A fitted model's guesses for possibly hypothetical materials

Crystal; Symmetry; Method; Result
NaAlSe2; R-3m, rhombohedral; ML-HSE06; electronic contribution to the dielectric constant 5.57
Ag16Al15BSe8S24; P1, triclinic; ML-HSE06; electronic contribution to the dielectric constant 5.32
TiTlCrIn2PoO12; P21; ML-r²SCAN+U and HSE06; electronic contribution to the dielectric constant 5.67
RaUNi4SnPb2O14; Fm-3m, cubic; ML-HSE06; electronic contribution to the dielectric constant 4.94
Ba2SrF6; Immm, orthorhombic; ML-r2SCAN; electronic contribution to the dielectric constant 2.23
Rb2Lu2Mg4Te3S8; C2/c; ML-HSE06; electronic contribution to the dielectric constant 5.32
Li2Ca3Y2Nb6PtO18; P21/c; ML-r2SCAN; electronic contribution to the dielectric constant 6.98
Na2Fe4AuO9; P-1; ML-HSE06; electronic contribution to the dielectric constant 5.10
Rb2Zr3OCl12; R-3m, rhombohedral; ML-r2SCAN; electronic contribution to the dielectric constant 3.03
LaBS3; P2_1/m, monoclinic; ML-r2SCAN; high-frequency dielectric constant ε_∞ (r2SCAN) 5.82
Li2Sr2Hf5O13; P-1, triclinic; ML-r2SCAN; high-frequency dielectric constant ε_∞ (r2SCAN) 3.69
Cs2Ti6O13; C2/m, monoclinic; ML-r2SCAN; electronic contribution to the dielectric constant 4.66
CaVO3; Pnma, orthorhombic; ML-HSE06, on the structure from r²SCAN+U; electronic contribution to the dielectric constant 6.07
Sr3V2Sn2AuO13; R-3c, rhombohedral; ML-HSE06; electronic contribution to the dielectric constant 4.45
NaLiY2Ti4O12; P-1, triclinic; ML-HSE06; electronic contribution to the dielectric constant 4.13
RbBaZnIO6; F-43m, cubic; ML-HSE06; electronic contribution to the dielectric constant 3.89